Estimates, from a fitted model

Table. ML-estimated band gap [eV].
Al0.56Sn0.44O2 4.81
Al0.64C0.052In0.078Ga0.23N 4.38
Ba2Ca2B3.2La0.8O10 5.73
AgIn0.95Ga0.05SnS4 1.71
AsPrSe4 1.41
Rb0.75Cs0.25F 9.85
AgBa4InO6 3.00
Te0.06Ir2.94O5 1.37
In2Se4Sr (No. 66) 2.44
KNb2PS10 1.84
KSe 1.70
Rb2Ba0.95Sr0.05Nb2Se11 1.51
O4SiTi 4.21
AsFeTe 0.28
InAs0.28Sb0.72 0.12
AgAl0.3In0.7Te2 1.31
Ge0.11Te0.08Pb0.92Se0.89 0.25
Ag1.75Ni0.05Te 0.39
CdTe0.75S0.25 1.47
Zn0.9Mn0.1Te 2.29
Ag2Rb2Te4Ti (No. 132) 1.38
Pb0.92Cd0.08I2 2.45
GeNa2PbS4 2.38
GeMoO5 3.20
CuBr0.9I0.1 2.91
Be0.8Ba0.2Br2 6.10
Ba2IrO6Zr 1.01
CdNa2Os2Se6 0.59
Zn0.01Ga0.99P0.98S0.02 2.26
Li4Se4Si 3.41
Fe0.98Zn0.02V2O6 1.51
LiMg0.2Zn0.8As 1.43